ML-r2SCAN meta-GGA gives trigonal nickel iridium boride (Ni2IrB2) in P-3m1, trigonal a bulk modulus B0 of 260 GPa. ML-r2SCAN+U predicts that triclinic lithium nickel niobium oxide (LiNiNb2O4) in P-1, triclinic has a bulk modulus B0 of 163 GPa.